# Output of a DFT surrogate for materials that may not exist (not simulated directly)

tetragonal IrO$_2$(100)/monoclinic Al$_2$O$_3$(100) contact / ML-r²SCAN+rVV10 with HSE06 band edges (remark: this method failed a lab check) / n-type barrier height: 3.8 eV
PbZr$_{0.5}$Ti$_{0.5}$O$_3$/Sr$_{0.5}$Pb$_{0.5}$Sn$_{0.25}$Ti$_{0.75}$O$_3$ heterostructure, (001) orientation, at the in-plane lattice constant of SrTiO$_3$ / an ML model of a dielectric-dependent hybrid with spin–orbit coupling (remark: this method failed a lab check) / valence band step from Sr$_{0.5}$Pb$_{0.5}$Sn$_{0.25}$Ti$_{0.75}$O$_3$ to PbZr$_{0.5}$Ti$_{0.5}$O$_3$: 0.1 eV